Predictions of a model fitted to DFT for real and hypothetical materials (not first-principles results)

Compound & Symmetry & Functional & Onset of direct absorption at 1 per μm [eV] \\
\hline
triclinic BaYMgNbO6 & P1 & ML-r2SCAN shifted to the HSE06 gap & 5.19 \\
rhombohedral RbAsPo2 & R-3m & ML-r2SCAN+rVV10 shifted to the HSE06 gap & 0.80 \\
monoclinic ZnGa2TeS6 & P2_1/m & ML-r2SCAN shifted to the HSE06 gap & 2.70 \\
triclinic C6H9BrLi2O6V2 & P-1 & ML-r2SCAN+rVV10 shifted to the HSE06 gap & 3.89 \\